Surrogate-model predictions

Be(10-11)/Sr(10-10) by surrogate r2SCAN+rVV10 -> interface separation energy 1.75 J/m²
Ti5Al2C3(0001)/CaIn2P2(0001) by surrogate r2SCAN+rVV10 (remark: this method failed a lab check: work of separation) -> interface separation energy 2.81 J/m²
I222 Ag2BaSnSe4(010) on Cmc21 BaZnF4(110) by surrogate r2SCAN+rVV10 -> interface separation energy 0.46 J/m²
ScVO4(100)/PtS2(0001) by surrogate r2SCAN+rVV10 -> interface separation energy 0.34 J/m²